{"formula": "YTiSiO4(PO4)", "sg": "I-4m2", "xc": "ML-r2SCAN", "estimated band gap [eV]": 3.16}
{"formula": "Ir(111) bonded to LaInO3(100)", "xc": "ML-r2SCAN+rVV10", "remark": "this method failed a lab check", "work of separation [J/m²]": 1.81}
{"formula": "TlSc3S5", "sg": "Pnma", "xc": "ML-HSE06", "electronic permittivity": 6.75}
{"formula": "Na2LiBiO4", "sg": "P42/mnm", "xc": "ML-r2SCAN, averaged at 300 K, over all directions", "mean hole mass [mₑ]": 4.5}